Machine-learning estimates, not calculations

Bi(01-12) (R-3m)/Li2S(111) (Fm-3m) junction / surrogate r2SCAN+rVV10 (remark: this method failed a lab check: work of separation) / work of separation 0.2 J/m^2
P42/mnm RuO2(110) on Pm-3m TmTl(111) / surrogate r2SCAN+rVV10 / work of separation 4.2 J/m^2
SnS2(0001) (P-3m1)/Ga2AsP(112) (P-4m2) [zincblende (110)] junction / surrogate r2SCAN+rVV10 / work of separation 0.2 J/m^2
SiTe2(0001) (P-3m1)/Cs(110) (Im-3m) junction / surrogate r2SCAN+rVV10 / work of separation 0.9 J/m^2
V3Sn(110) (Pm-3n)/Nb4O5(100) (P4_2/nmc) junction / surrogate r2SCAN+rVV10 / work of separation 4.9 J/m^2
Ti2Se(010) (Pnnm)/Cu(111) (Fm-3m) junction / surrogate r2SCAN+rVV10 / work of separation 2.6 J/m^2
BaO-terminated cubic perovskite-type BaZrO3(001) with a W(110) overlayer / surrogate r2SCAN+rVV10 (remark: this method failed a lab check: a work of adhesion's change between two substrates) / work of separation 1 J/m^2
Na(100) (Im-3m)/Au(100) (Fm-3m) junction / surrogate r2SCAN+rVV10 / work of separation 1.6 J/m^2
Mn2Au(110) (I4/mmm)/Ag2BaGeS4(110) (I-42m) junction / surrogate r2SCAN+rVV10 (remark: this method failed a lab check: work of separation) / work of separation 1.3 J/m^2
TiAl(001) (P4/mmm)/Pt2Si(101) (I4/mmm) junction / surrogate r2SCAN+rVV10 / work of separation 4.2 J/m^2
BaGeO3(001) (P2_12_12_1)/Te2SO7(110) (Pmn2_1) junction / surrogate r2SCAN+rVV10 / work of separation 0.8 J/m^2
NbBO4(100) (I4_1/amd)/ScCl3(0001) (R-3) junction / surrogate r2SCAN+rVV10 / work of separation 0.2 J/m^2